Estimates from a network trained on simulations for materials that may not exist (not calculations)

ML-r2SCAN+U shifted to the HSE06 gap gives Fe7IrO30Si3Tc3Y3 (Fdd2) a double refraction for 589 nm light of 0.29.
ML-r2SCAN meta-GGA gives Ir2LaPtTi3Y2 (Amm2) a reflectivity at 450 nm of 46.6 %.
ML-r2SCAN meta-GGA predicts that Al8Cr3Nb5Zr2 (P-31m) has a width of the hyperbolic frequency range of 0.000 eV.
ML-HSE06 hybrid DFT predicts that MnTe2Zn (Pmmn) has an E(lowest non-FM order) − E(FM) of -72 meV per magnetic atom.
ML-r2SCAN meta-GGA gives AlAu3 (Fm-3) a stiffness coefficient c44 of 34.3 GPa.
ML-r2SCAN+SOC gives BiCs3La2Sn3Te9 (P1) a VB spin-splitting coefficient α of 0.4924 eV Å.
ML-r2SCAN+rVV10 shifted to the HSE06 gap predicts that Tl2PuI6 (P-31m) has an ordinary index no at 589 nm (E ⊥ c) of 2.10.
ML-r2SCAN+rVV10 gives C22H36N4O12 (P-1) a spacing of the two lowest CBs of 0.10 eV.
ML-r2SCAN meta-GGA predicts that In4Mg3Pt4 (Immm) has a mean atomic volume of 19.2 Å³/atom.
ML-r2SCAN meta-GGA gives BeCu3Te4 (P-43m) a stiffness coefficient c44 of 19.8 GPa.
ML-r2SCAN meta-GGA predicts that Ga6InIr4Sr2 (Pm) has a VLT (10 nm film) of 27.8 %.
ML-HSE06 hybrid DFT predicts that CuLa4O7 (Cmcm) has an optical birefringence of 0.095.
ML-r2SCAN meta-GGA gives Ba2NiPt3Sb4 (P-4m2) a CIE 1976 lightness of 71.5.
ML-r2SCAN meta-GGA predicts that CaGePd5 (P3m1) has a stiffness coefficient c12 of 101 GPa.
ML-r2SCAN+rVV10 gives NiP2S6Zn (P2/m) a density-of-states mass md* for holes of 3.13 m_e.
ML-r2SCAN meta-GGA predicts that Al3LaPd2 (P6/mmm) has a Pugh's ratio B/G of 1.91.